Estimates for ideal, clean interfaces

## trigonal SiO₂(101̄1) covered by B20 PdGa(110)
ML-r2SCAN+rVV10 results
remark: this method failed a lab check: work of separation
work of separation: 1.71 J/m²

## cubic ScF₃(110) covered by cubic LaH₂(110)
ML-r2SCAN+rVV10 results
remark: this method failed a lab check: work of separation
work of separation: 0.9 J/m²

## cubic TmAu(110) covered by TaN(101̄1) [P6̄2m]
ML-r2SCAN+rVV10 results
work of separation: 2.79 J/m²

## cubic DyH₂(111) covered by tetragonal CoSn₂(100)
ML-r2SCAN+rVV10 results
work of separation: 1.41 J/m²